Surrogate-model predictions

With surrogate r²SCAN+rVV10, we obtain for AgLaOS(001) on top of NdSF(001) an interfacial work of separation of 1.23 J/m².

Calculations on a CuAu(101) coating on Nb2O5(111) (B-type pentoxide type) with surrogate r²SCAN+rVV10 (remark: this method failed a lab check: a work of adhesion's change between two substrates) yield an interfacial work of separation of 0.7 J/m².

With surrogate r²SCAN+rVV10, we obtain for Mo2N(100) on top of KErTe2(0001) (remark: this method failed a lab check: work of separation) an interfacial work of separation of 0.4 J/m².

With surrogate r²SCAN+rVV10, we obtain for a Ce(001) coating on LiCl(001) (rock salt type) (remark: this method failed a lab check: a work of adhesion's change between two substrates) an interfacial work of separation of 0.38 J/m².

With surrogate r²SCAN+rVV10, we obtain for YP(100) on top of MoC(11-20) an interfacial work of separation of 2.08 J/m².

With surrogate r²SCAN+rVV10, we obtain for NiMnSb(100) on top of Pt(100) an interfacial work of separation of 4.34 J/m².

With surrogate r²SCAN+rVV10, we obtain for P4/nmm CuMnAs(100) on R-3m Y2C(10-14) an interfacial work of separation of 2.13 J/m².

With surrogate r²SCAN+rVV10, we obtain for LuMg(110) on top of FeGa3(001) (remark: this method failed a lab check: work of separation) an interfacial work of separation of 2.76 J/m².

Calculations on an Al(001) coating on Na2O(110) (antifluorite type) with surrogate r²SCAN+rVV10 (remark: this method failed a lab check: a work of adhesion's change between two substrates) yield an interfacial work of separation of 1.52 J/m².

With surrogate r²SCAN+rVV10, we obtain for Pnma Ru4Si3(001) on I4/mcm Ni2B(101) an interfacial work of separation of 4.07 J/m².

Calculations on K2PdCl6(111) on top of CdBr2(0001) with surrogate r²SCAN+rVV10 yield an interfacial work of separation of 0.2 J/m².

Calculations on Y3TaO7(110) on top of Li2Se(111) with surrogate r²SCAN+rVV10 yield an interfacial work of separation of 0.98 J/m².

With surrogate r²SCAN+rVV10, we obtain for Ni2In3(01-11) on top of Te2SO7(010) (remark: this method failed a lab check: work of separation) an interfacial work of separation of 0.33 J/m².

With surrogate r²SCAN+rVV10, we obtain for Fm-3m Pt(110) on P63mc CdSe(11-20) (remark: this method failed a lab check: work of separation) an interfacial work of separation of 1.92 J/m².

With surrogate r²SCAN+rVV10, we obtain for ZrRu(110) on top of Ca3BN3(110) (remark: this method failed a lab check: work of separation) an interfacial work of separation of 1.8 J/m².

Calculations on AuSn4(010) on top of Ca3SnO(100) with surrogate r²SCAN+rVV10 (remark: this method failed a lab check: work of separation) yield an interfacial work of separation of 1.03 J/m².